{"compound": "a-S8Se38Si21Te33", "method": "ML-r²SCAN+rVV10", "remark": "a learned potential made the glass", "Young's modulus [GPa]": 13.9}
{"compound": "monolayer InSe on Pt3Sn(111)", "method": "ML-r²SCAN+rVV10", "unrelaxed work of separation [J/m²]": 0.57}
{"compound": "InP0.25As0.75/InAs heterojunction, (001) orientation, at the in-plane lattice constant of Hg0.125Cd0.875S", "method": "ML-HSE06+SOC", "remark": "this method failed a lab check", "electron barrier from the first layer into the second [eV]": -0.12}
{"compound": "monoclinic SrMgB2O5", "space_group": "P21/c", "system": "Co at the Mg position (Co_{Mg})", "method": "ML-r²SCAN with HSE06 band edges", "remark": "further charges may be stable", "transition level above valence band (0/-1) [eV]": 5.36}
{"compound": "orthorhombic calcium scandium sulfide (CaSc2S4)", "space_group": "Pnma", "system": "Si at the Ca position (Si_{Ca})", "method": "ML-r²SCAN with HSE06 band edges", "remark": "further charges may be stable", "transition level above valence band (0/-1) [eV]": 2.21}
{"compound": "orthorhombic rubidium manganese fluoride (Rb2MnF8)", "space_group": "Pnma", "method": "ML-r²SCAN", "energy of formation [eV per atom]": -2.36}
{"compound": "tetragonal GeRuSiO6", "space_group": "P42nm", "method": "ML-r²SCAN", "shear modulus [GPa]": 160}
{"compound": "amorphous Hf65Mg35 oxide", "method": "ML-r²SCAN", "remark": "a learned potential made the glass", "static dielectric constant": 16.9}
{"compound": "Si2Sb2PdN2O9", "space_group": "P1", "method": "ML-r²SCAN", "electronic permittivity by r2SCAN": 3.78}
{"compound": "amorphous Sb97Mn3 oxynitride with 31% N", "method": "an ML model of a learned potential", "density [g/cm³]": 5.07}
{"compound": "rhombohedral Mg4TiSiO8", "space_group": "R3", "method": "ML-r²SCAN", "hole mass [m_e]": 5.6}
{"compound": "crystalline HfW/a-Al2O3", "method": "ML-r²SCAN", "remark": "a learned potential made the glass; this method failed a lab check", "effective work function [eV]": 3.83}